According to ML-r²SCAN, RbLiBeI4 in P63 has a largest squared electromechanical coupling factor for thickness-shear vibration of 2.2 %. According to ML-r²SCAN, MgSiN2 in Pna21 has a largest squared electromechanical coupling factor for thickness-shear vibration of 11.1 %. According to ML-r2SCAN+rVV10 and HSE06, tetragonal CsNbO3 in P4mm, #99 has a largest squared electromechanical coupling factor for thickness-shear vibration of 30.2 %. According to ML-r2SCAN+rVV10 and r2SCAN, orthorhombic LiBiCuSbS4 in Pmn2_1, #31 has a largest squared electromechanical coupling factor for thickness-shear vibration of 5.2 %. According to ML-r²SCAN, HfRhBi in F-43m has a largest squared electromechanical coupling factor for thickness-shear vibration of 1.1 %. At the ML-r2SCAN+rVV10 and r2SCAN level, Sc2CoSn4Te4S4 in Pm shows a largest squared electromechanical coupling factor for thickness-shear vibration of 1.8 %. According to ML-r²SCAN, monoclinic Ga2SiO5 in P2_1, #4 has a largest squared electromechanical coupling factor for thickness-shear vibration of 3.3 %. According to ML-r²SCAN, SnOTe in P213 has a largest squared electromechanical coupling factor for thickness-shear vibration of 1.9 %. According to ML-r2SCAN+U and HSE06, tetragonal MnHfPdO6 in P4_2nm, #102 has a largest squared electromechanical coupling factor for thickness-shear vibration of 0.2 %. According to ML-r2SCAN and PBEsol+U, tetragonal Rb2CoSiTe4 in I-42m, #121 has a largest squared electromechanical coupling factor for thickness-shear vibration of 0.6 %. At the ML-r²SCAN level, tetragonal Li11Al2AsH14 in I-42m, #121 shows a largest squared electromechanical coupling factor for thickness-shear vibration of 1.0 %. According to ML-r²SCAN, trigonal SrAlGeH in P3m1, #156 has a largest squared electromechanical coupling factor for thickness-shear vibration of 1.7 %.